Surrogate-model predictions

a Ni (111)/monoclinic tungsten trioxide-structured WO<sub>3</sub> (−101) stack was studied in estimated r2SCAN+rVV10 (remark: this method failed a lab check: a work of adhesion's change between two substrates), where its reversible work per unit area to separate the interface into two free surfaces equals 1 J/m2.
Within estimated r2SCAN+rVV10, trigonal Ti<sub>3</sub>O (0001) on top of cubic BaF<sub>2</sub> (111) (remark: this method failed a lab check: work of separation) is found to have a work per unit area to separate the interface into two free surfaces of 1.1 J/m2.
cubic LaH<sub>2</sub> (111) on top of trigonal Ti<sub>3</sub>O (0001) was studied in estimated r2SCAN+rVV10, where its work per unit area to separate the interface into two free surfaces equals 2.2 J/m2.
β-WP<sub>2</sub> (111) on top of orthorhombic YSi (010) was studied in estimated r2SCAN+rVV10, where its work per unit area to separate the interface into two free surfaces equals 2.4 J/m2.
P63/mmc MnSb(10-10) on P-62m Pd2Si(10-10) was studied in estimated r2SCAN+rVV10, where its work per unit area to separate the interface into two free surfaces equals 2 J/m2.
Cmcm TiSi2(010) on Fm-3m CaO(100) was studied in estimated r2SCAN+rVV10 (remark: this method failed a lab check: work of separation), where its work per unit area to separate the interface into two free surfaces equals 2.3 J/m2.
cubic LaH<sub>2</sub> (110) on top of hexagonal TaS<sub>2</sub> (0001) was studied in estimated r2SCAN+rVV10, where its work per unit area to separate the interface into two free surfaces equals 1.9 J/m2.
tetragonal Ba<sub>2</sub>ZnN<sub>2</sub> (101) on top of TiO<sub>2</sub> (110) [P4<sub>2</sub>/mnm] was studied in estimated r2SCAN+rVV10, where its work per unit area to separate the interface into two free surfaces equals 0.8 J/m2.